Approximate values: calculated results with some random noise added.

The approximate hybrid DFT (HSE06) value of the transition level below conduction band (+4/+3) for W on In's site next to Zr on In's site in bixbyite In2O3 (Ia-3) is 0.8 eV.
This section concerns Al on Ga's site next to N on O's site in beta-Ga2O3 (C2/m) (remark: Al_Ga–N_O(+5) may not be converged; Al_Ga–N_O(+4) has rearranged away from the named sites; the host may rearrange around Al_Ga–N_O(+4); the host may rearrange around Al_Ga–N_O(+5)), whose transition level below conduction band (+5/+4) in approximate hybrid DFT (HSE06) is about 3.94 eV.
Approximate hybrid DFT (HSE06) transition level below conduction band (+1/0) for an Ag_Zn-Li_i pair in ZnO: 2.04 eV.
In this work, the transition level below conduction band (-1/-2) for a N_S-V_Mo pair in 2H-MoS2 (remark: N_S–v_Mo(-1) can rearrange into a lower defect; the host may rearrange around N_S–v_Mo(-2); N_S–v_Mo can rearrange into a lower defect) at the approximate hybrid DFT (HSE06) level is about 1.17 eV.
Approximate hybrid DFT (HSE06) puts the transition level below conduction band (0/-1) for an In_Ga-Li_Ga pair in beta-Ga2O3 (C2/m, no. 12) at 2.74 eV.
Within approximate hybrid DFT (HSE06), the transition level below conduction band (-1/-3) for a Sn_Hf-Cu_i pair in monoclinic HfO2 (remark: some electrons of Sn_Hf–Cu_i(-3) may be the host's own; the host may rearrange around Sn_Hf–Cu_i(-3)) comes to 0.68 eV.
The approximate hybrid DFT (HSE06) value of the transition level below conduction band (0/-1) for N on Si's site next to interstitial Ni in diamond cubic Si (Fd-3m) (remark: the host may rearrange around N_Si–Ni_i(0); the host may rearrange around N_Si–Ni_i(-1)) is about 1.14 eV.
Within approximate hybrid DFT (HSE06), the transition level below conduction band (+1/0) for the point defect Ca_Ga in monoclinic Ga2O3 comes to 3.9 eV.
In approximate hybrid DFT (HSE06), the transition level below conduction band (0/-1) associated with a B_Si-Pt_Si pair in Si is about 0.33 eV.
For a H_i-H_i pair in orthorhombic Si2N2O (Cmc21, no. 36), the transition level below conduction band (+2/0) expected from approximate hybrid DFT (HSE06) is about 4.7 eV.
What does approximate hybrid DFT (HSE06) give for the transition level below conduction band (+1/0) of a Mg_B-H_i pair in c-BN? 5.98 eV.
The predicted transition level below conduction band (+2/0) for a Bi_Si-Cl_i pair in Si (remark: Bi_Si–Cl_i(+2) is lower with its parts further apart), using approximate hybrid DFT (HSE06), is about 0.31 eV.
